Surrogate-model predictions

ML-estimated r2SCAN+rVV10 run on Fd-3m LaNi2(110) on P-3m1 MgI2(0001) (remark: this method failed a lab check: work of separation) finished: ideal work of separation = 0.4 J m-2
ML-estimated r2SCAN+rVV10 run on Pd7Se2(001) [P21/c]/SrPd5(10-10) [P6/mmm] stack finished: ideal work of separation = 2.7 J m-2
ML-estimated r2SCAN+rVV10 run on Tm(10-10) [P63/mmc]/WO3(001) [P4/nmm] stack (remark: this method failed a lab check: work of separation) finished: ideal work of separation = 4.1 J m-2
ML-estimated r2SCAN+rVV10 run on MoSi2(001) [I4/mmm]/Nb6C5(021) [C2/m] stack finished: ideal work of separation = 3 J m-2
ML-estimated r2SCAN+rVV10 run on LaCuO3(01-12) [R-3c]/In2S3(001) [I41/amd] stack (remark: this method failed a lab check: work of separation) finished: ideal work of separation = 1.3 J m-2
ML-estimated r2SCAN+rVV10 run on I41md NbAs(101) on Cmcm ScGe(001) finished: ideal work of separation = 2.2 J m-2
ML-estimated r2SCAN+rVV10 run on ZrW2(110) [Fd-3m]/MgB2(10-11) [P6/mmm] stack finished: ideal work of separation = 4.1 J m-2
ML-estimated r2SCAN+rVV10 run on CoSi2(110) [Fm-3m]/MoO2(100) [P42/mnm] stack finished: ideal work of separation = 1.9 J m-2
ML-estimated r2SCAN+rVV10 run on P-6m2 MoP(10-10) on Fd-3m Si(111) (remark: this method failed a lab check: work of separation) finished: ideal work of separation = 2.3 J m-2
ML-estimated r2SCAN+rVV10 run on NdS(100) [Fm-3m]/AlP(100) [F-43m] stack (remark: this method failed a lab check: work of separation) finished: ideal work of separation = 1.5 J m-2
ML-estimated r2SCAN+rVV10 run on Ac(111) [Fm-3m]/Hf2Si(211) [I4/mcm] stack finished: ideal work of separation = 2.4 J m-2
ML-estimated r2SCAN+rVV10 run on B6As(10-11) [R-3m]/LiI(110) [Fm-3m] stack finished: ideal work of separation = 0.7 J m-2
ML-estimated r2SCAN+rVV10 run on Tc(10-11) [P63/mmc]/Cu(110) [Fm-3m] stack finished: ideal work of separation = 3.9 J m-2
ML-estimated r2SCAN+rVV10 run on Al(111) [Fm-3m]/CaSnO3(0001) [R-3] stack (remark: this method failed a lab check: work of separation) finished: ideal work of separation = 0.6 J m-2
ML-estimated r2SCAN+rVV10 run on Fm-3m Cu(111) on Fm-3m Rh(111) finished: ideal work of separation = 4 J m-2
ML-estimated r2SCAN+rVV10 run on Ta3B2(100) [P4/mbm]/HfMo2(111) [Fd-3m] stack finished: ideal work of separation = 5.3 J m-2